A fitted model's guesses for possibly hypothetical materials (not calculations)

[ML-r²SCAN+rVV10] Al3Bi2SbTe6 [Cm]: enthalpy of formation = -0.32 eV per atom
[ML-DFT (r2SCAN)] Ti3In5FeCo [P-3m1]: enthalpy of formation = -0.14 eV per atom
[ML-DFT (LDA)] Ti4Sb3Te [P6_3/mmc]: enthalpy of formation = -0.59 eV per atom
[ML-r²SCAN+rVV10] Na3Ba3GaAs4 [P6_3mc]: enthalpy of formation = -1.01 eV per atom